Estimated by a model fitted to DFT

- monoclinic HfO2 (P21/c), Ni substituting for Hf and the V_O defect side by side: ML-predicted HSE06 binding energy (positive if they attract) (Fermi level at mid-gap) 2.01 eV
- 4H-SiC, one Be atom in place of a host C atom with substitutional Sc on the Si site as its nearest neighbour: ML-estimated HSE06 binding energy associated with Be_C(0) + Sc_Si(-1) → Be_C–Sc_Si(-1) 1.04 eV
- alpha-Al2O3 (R-3c), Fe substituting for Al paired with an Y atom occupying an Al site: estimated HSE06 neutral complex dissociation energy 0.17 eV
- wurtzite GaN (P63mc), As substituting for Ga in the first coordination shell of Cd on the Ga sublattice: surrogate HSE06 binding energy (positive if they attract) (As_Ga(+2) + Cd_Ga(-1) → As_Ga–Cd_Ga(+1)) 1.11 eV
- monoclinic ZrO2 (P21/c), nearest-neighbour pair of Sr substituting for Zr and S occupying one O site: estimated HSE06 binding energy for S_O(+2) + Sr_Zr(-2) → S_O–Sr_Zr(0) 1.45 eV